Machine-learning estimates for materials that may not exist (not first-principles results).

Ti2O3(01-12) with a Sn(100) overlayer | ML-r2SCAN+rVV10 | work function of Sn minus that of Ti2O3 1.14 eV
SrLaNaTe3 in Cmcm | ML-r2SCAN+rVV10 | bulk modulus (K) 32 GPa
MgZr16H30S2N8O16 in Cm | ML-r2SCAN+rVV10 shifted to the HSE06 gap | predicted blueshift of the absorption onset from the bandgap 0.230 eV
ScCr2Si15Ir8W2 in P4/mbm | ML-r2SCAN | density 10.5 g/cc
Y2OSe2 in Ibam | ML-r2SCAN | predicted band gap volume deformation potential 3.44 eV
Ga2GeSe2 in P3m1 | ML-r2SCAN+rVV10 shifted to the HSE06 gap | 589 nm refractive index 3.24
Fe2IrRh4Cu in P4mm | ML-r2SCAN | d ln M/d ln V 0.70
Y2NTeF in I-4m2 | ML-r2SCAN | phonon free energy Fph(298 K) -1 meV atom⁻¹
R-3c GaBO3(10-14) on Pm-3m BaSnO3(110) | ML-r2SCAN+rVV10 with HSE06 band edges | ΔEc (GaBO3 relative to BaSnO3) 3.02 eV
ThPdGa5 in Cmcm | ML-r2SCAN | cohesive energy with SOC 3.88 eV/atom
K2InHCl6 in Cm | ML-r2SCAN+rVV10 | electron DOS effective mass 0.66 m_e
CoSi2/β-Ga2O3(-201) Schottky contact | ML-r2SCAN with HSE06 band edges (remark: this method failed a lab check) | p-type Schottky barrier height 4.37 eV